Surrogate-model predictions for real and hypothetical materials (not first-principles results):

- AgCa2Rh (P21/m, monoclinic): ML-r2SCAN meta-GGA plasma energy 2.60 eV
- amorphous Ca0.6Hf0.4O1.4 on top of GaN: ML-r2SCAN with hybrid band edges (remark: a learned potential made the glass; this method failed a lab check) conduction band offset ΔEc (positive if lower in GaN) 1.63 eV
- BaNb2O4 (Pbcn): ML-r2SCAN meta-GGA ε(0) 13.3
- Rh3Pt4Zn (I4/mmm), (114) surface: ML-RPBE S adsorption energy (RPBE) -1.70 eV
- O4SeZn (Cmcm, orthorhombic), (0 1 0) surface: ML-r2SCAN meta-GGA surface energy 0.47 J/m^2
- Zn3Sn on amorphous SiO2: ML-r2SCAN meta-GGA (remark: a learned potential made the glass) unrelaxed work of adhesion 0.10 J/m^2
- Ba2FeO5Tl (Cmc21, orthorhombic), (0 1 0) surface: ML-r2SCAN meta-GGA surface energy 0.69 J/m^2
- Cd2SeTe (001)–Nb4N5 interface: ML-r2SCAN meta-GGA interfacial energy 1.22 J/m^2
- LaMnO6SbSr (Pc, monoclinic): ML-r2SCAN meta-GGA K0 143 GPa
- RhAs on InGaAs2(001): ML-r2SCAN with HSE06 band edges (remark: this method failed a lab check) n-type barrier height 0.06 eV
- CsCuBr3 (Fdd2): ML-r2SCAN+U and HSE06 ε_inf 3.83
- GaLaMgZn3 (I4/m, tetragonal): ML-r2SCAN meta-GGA Drude plasma frequency calculated with r2SCAN 3.80 eV
- Ca2S4Ti (Pnma, orthorhombic), Ho_Ca, in the growth environment that most promotes this defect: ML-r2SCAN+rVV10 with HSE06 band edges (remark: further charges may be stable) E_form (EF at midgap) -0.11 eV
- SrSn0.5Ge0.5O3/NaNb0.75Sb0.25O3 interface, coherently strained to (001)-oriented AgNbO3: an ML model of a dielectric-dependent hybrid+SOC (remark: this method failed a lab check) conduction band offset ΔEc (positive if lower in SrSn0.5Ge0.5O3) 0.13 eV
- amorphous As46Se41Ge13: ML-r2SCAN with HSE06's shift (remark: a learned potential made the glass; this method failed a lab check) predicted Tauc band gap 1.29 eV
- AgO3Pa (R3c, rhombohedral): ML-G0W0 with spin-orbit coupling predicted energy gap 4.02 eV